Output of a DFT surrogate for known or invented materials (not simulated directly):

amorphous Si66Sr34 oxide by an ML model of a learned potential -> mass per unit volume 3.09 g/cm3
glassy Y-Al-Si-O-N (cation ratio Y:Al:Si = 38:31:31, N/(N+O) = 0.15) by an ML model of a learned potential -> mass per unit volume 3.80 g/cm3
glassy Ge–Sb–Se (29 at.% Ge, 39 at.% Sb and 32 at.% Se) by an ML model of a learned potential -> mass per unit volume 5.32 g/cm3
glassy As–Te (37 at.% As and 63 at.% Te) by an ML model of a learned potential -> mass per unit volume 5.49 g/cm3
amorphous Pd59La41 oxynitride with 6% N by an ML model of a learned potential -> mass per unit volume 5.04 g/cm3
glassy Ga–Sb–S (17 at.% Ga, 13 at.% Sb and 70 at.% S) by an ML model of a learned potential -> mass per unit volume 3.28 g/cm3
glassy Al-La-Y-O-N (cation ratio Al:La:Y = 59:35:6, N/(N+O) = 0.28) by an ML model of a learned potential -> mass per unit volume 4.56 g/cm3
glassy Ga–Ge–Sb–Te–Se (7 at.% Ga, 9 at.% Ge, 20 at.% Sb, 57 at.% Te and 7 at.% Se) by an ML model of a learned potential -> mass per unit volume 5.63 g/cm3
amorphous Si71Al29 oxynitride with 13% N by an ML model of a learned potential -> mass per unit volume 2.47 g/cm3
glassy Si–Sb (78 at.% Si and 22 at.% Sb) by an ML model of a learned potential -> mass per unit volume 4.15 g/cm3
glassy Ge–Si–Sb–Te–Se (30 at.% Ge, 14 at.% Si, 4 at.% Sb, 18 at.% Te and 34 at.% Se) by an ML model of a learned potential -> mass per unit volume 4.41 g/cm3
glassy SiLaSrOx (Si:La:Sr = 53:42:5) by an ML model of a learned potential -> mass per unit volume 4.31 g/cm3
amorphous Sb96Ca4 oxide by an ML model of a learned potential -> mass per unit volume 4.35 g/cm3
amorphous As25Ge5Se70 by an ML model of a learned potential -> mass per unit volume 4.16 g/cm3
glassy Sb–Se–S (20 at.% Sb, 6 at.% Se and 74 at.% S) by an ML model of a learned potential -> mass per unit volume 3.23 g/cm3
glassy Si–As–Te–Se (14 at.% Si, 12 at.% As, 50 at.% Te and 24 at.% Se) by an ML model of a learned potential -> mass per unit volume 4.60 g/cm3
amorphous Sr48Si40Mg12 oxynitride with 37% N by an ML model of a learned potential -> mass per unit volume 3.77 g/cm3
glassy silicon lanthanum yttrium oxide (La/(Si+La+Y) = 0.04, Y/(Si+La+Y) = 0.02) by an ML model of a learned potential -> mass per unit volume 2.38 g/cm3
glassy Ge–Se–S (31 at.% Ge, 11 at.% Se and 58 at.% S) by an ML model of a learned potential -> mass per unit volume 2.63 g/cm3
glassy Si-Ca-O-N (cation ratio Si:Ca = 75:25, N/(N+O) = 0.12) by an ML model of a learned potential -> mass per unit volume 2.66 g/cm3
amorphous Si18Se69O13 by an ML model of a learned potential -> mass per unit volume 3.40 g/cm3
amorphous Se74Mg26 oxynitride with 7% N by an ML model of a learned potential -> mass per unit volume 3.58 g/cm3
glassy SiSrTiOx (Si:Sr:Ti = 46:45:9) by an ML model of a learned potential -> mass per unit volume 3.52 g/cm3
amorphous Al37As36Y27 oxynitride with 6% N by an ML model of a learned potential -> mass per unit volume 4.02 g/cm3
glassy TiAlSiOx (Ti:Al:Si = 42:37:21) by an ML model of a learned potential -> mass per unit volume 3.26 g/cm3
amorphous Ge35Si7Se58 by an ML model of a learned potential -> mass per unit volume 4.27 g/cm3
glassy Ga–Ge–Te–Se (13 at.% Ga, 30 at.% Ge, 50 at.% Te and 7 at.% Se) by an ML model of a learned potential -> mass per unit volume 5.23 g/cm3
amorphous As80Sc20 oxynitride with 22% N by an ML model of a learned potential -> mass per unit volume 4.01 g/cm3
glassy Si-Y-O-N (cation ratio Si:Y = 61:39, N/(N+O) = 0.22) by an ML model of a learned potential -> mass per unit volume 3.69 g/cm3
amorphous Ge36Sb13S51 by an ML model of a learned potential -> mass per unit volume 3.71 g/cm3
glassy Ga–Si–Te–Se (10 at.% Ga, 6 at.% Si, 81 at.% Te and 3 at.% Se) by an ML model of a learned potential -> mass per unit volume 5.33 g/cm3
amorphous Te80Al10Y10 oxide by an ML model of a learned potential -> mass per unit volume 4.60 g/cm3